{"formula": "Tb3AlIn2F12", "sg": "P-31c", "xc": "ML-r2SCAN shifted to the HSE06 gap", "remark": "4f levels left out", "estimated offset of the absorption onset above the band gap [eV]": 0.214}
{"formula": "C16H12Ag2N8", "sg": "P-1", "xc": "ML-r2SCAN+rVV10 shifted to the HSE06 gap", "estimated offset of the absorption onset above the band gap [eV]": 0.099}
{"formula": "Si13H14N6O3", "sg": "P-1", "xc": "ML-r2SCAN+rVV10 shifted to the HSE06 gap", "estimated offset of the absorption onset above the band gap [eV]": 0.164}
{"formula": "Ca3SeO6", "sg": "R-3", "xc": "ML-r2SCAN shifted to the HSE06 gap", "estimated offset of the absorption onset above the band gap [eV]": 0.531}
{"formula": "IrPSe", "sg": "Pca21", "xc": "ML-r2SCAN shifted to the HSE06 gap", "estimated offset of the absorption onset above the band gap [eV]": 0.689}
{"formula": "MgH29C24N9O6", "sg": "P-1", "xc": "ML-r2SCAN+rVV10 shifted to the HSE06 gap", "estimated offset of the absorption onset above the band gap [eV]": 0.047}
{"formula": "B14H15N3O4", "sg": "P-1", "xc": "ML-r2SCAN+rVV10 shifted to the HSE06 gap", "estimated offset of the absorption onset above the band gap [eV]": 0.085}
{"formula": "ordered RbSr0.5Ba0.5Cl3", "sg": "Fm-3m", "xc": "ML-r2SCAN+rVV10 shifted to the HSE06 gap", "estimated offset of the absorption onset above the band gap [eV]": 0.181}
{"formula": "C15H20N3", "sg": "P-1", "xc": "ML-r2SCAN+rVV10 shifted to the HSE06 gap", "estimated offset of the absorption onset above the band gap [eV]": 0.058}
{"formula": "Te3H3KO3", "sg": "P21/c", "xc": "ML-r2SCAN+rVV10 shifted to the HSE06 gap", "estimated offset of the absorption onset above the band gap [eV]": 0.174}
{"formula": "SrZnMo2F11", "sg": "P21/c", "xc": "ML-r2SCAN+U shifted to the HSE06 gap", "estimated offset of the absorption onset above the band gap [eV]": 0.285}
{"formula": "Rb2TlVTePb4O12", "sg": "P-1", "xc": "ML-r2SCAN shifted to the HSE06 gap", "estimated offset of the absorption onset above the band gap [eV]": 0.227}
{"formula": "Ba3CaRu2O9", "sg": "P-3m1", "xc": "ML-r2SCAN shifted to the HSE06 gap", "estimated offset of the absorption onset above the band gap [eV]": 0.236}
{"formula": "Ca8Th2Np2Si2N15", "sg": "Fd-3m", "xc": "ML-r2SCAN shifted to the HSE06 gap", "estimated offset of the absorption onset above the band gap [eV]": 0.257}
{"formula": "Hf2Sc3TiI18", "sg": "P1", "xc": "ML-r2SCAN+U+rVV10 shifted to the HSE06 gap", "estimated offset of the absorption onset above the band gap [eV]": 0.140}
{"formula": "Tl3PdBr7", "sg": "P3m1", "xc": "ML-r2SCAN+U+rVV10 shifted to the HSE06 gap", "estimated offset of the absorption onset above the band gap [eV]": 0.165}
{"formula": "C3H16Cd2Br2O14Mo3", "sg": "P-1", "xc": "ML-r2SCAN+rVV10 shifted to the HSE06 gap", "estimated offset of the absorption onset above the band gap [eV]": 0.054}
{"formula": "C8H10N2O7S", "sg": "P-1", "xc": "ML-r2SCAN+rVV10 shifted to the HSE06 gap", "estimated offset of the absorption onset above the band gap [eV]": 0.051}
{"formula": "Na3Rh2ScS6", "sg": "C2/m", "xc": "ML-r2SCAN+rVV10 shifted to the HSE06 gap", "estimated offset of the absorption onset above the band gap [eV]": 0.201}
{"formula": "Cs3Y(PO4)2", "sg": "P21", "xc": "ML-r2SCAN shifted to the HSE06 gap", "estimated offset of the absorption onset above the band gap [eV]": 0.794}
{"formula": "Y3MgTlCu2HgTe8", "sg": "C2/m", "xc": "ML-r2SCAN+rVV10 shifted to the HSE06 gap", "estimated offset of the absorption onset above the band gap [eV]": 0.508}
{"formula": "MnMo4Se8", "sg": "R3m", "xc": "ML-r2SCAN shifted to the HSE06 gap", "estimated offset of the absorption onset above the band gap [eV]": 0.128}
{"formula": "RbSrSO4", "sg": "P21/m", "xc": "ML-r2SCAN+U shifted to the HSE06 gap", "estimated offset of the absorption onset above the band gap [eV]": 0.583}
{"formula": "CoAlV4Se8", "sg": "F-43m", "xc": "ML-r2SCAN shifted to the HSE06 gap", "estimated offset of the absorption onset above the band gap [eV]": 0.119}